Estimated by a model fitted to DFT

| formula | functional | remark | W_sep [J/m2] |
|---|---|---|---|
| P63/mmc Ru(10-11) on Fd-3m Ge(110) | ML-predicted r²SCAN+rVV10 | this method failed a lab check: work of separation | 3.95 |